These calculated values have been blurred a little, so none is exact.

We report the approximate HSE binding energy for neutral defects (positive means attraction) for P on C's site next to interstitial H in 4H-SiC (P63mc) as 3.2 eV.
For AlSb on amorphous ZrO2 (remark: a learned potential made the glass), approximate r²SCAN gives the work of adhesion Wad for rigid separation as about 2.21 J/m².
If approximate r²SCAN is used for vacancy-mediated germanium diffusion on the aluminum sublattice in Al, the resulting activation energy for diffusion is about 1.54 eV.
Our approximate r²SCAN estimate of the 3D migration barrier for helium interstitial migration in GaAs (neutral) is about 0.65 eV.
The charge-state transition level (0/−2) referenced to the VBM for Ca(Zr) in baddeleyite (ZrO₂) (remark: the host may rearrange around Ca_Zr(0)), according to approximate r²SCAN, is 0.61 eV.
With the approximate HSE functional, the binding energy for neutral defects (positive means attraction) for the Liᵢ-C(As) complex in GaAs works out to 1.80 eV.
The binding energy for neutral defects (positive means attraction) obtained with approximate HSE for the Vac(As)-Sn(In) complex in CuAu-I ordered In₀.₅Ga₀.₅As (atomically ordered alloy) is about -0.26 eV.
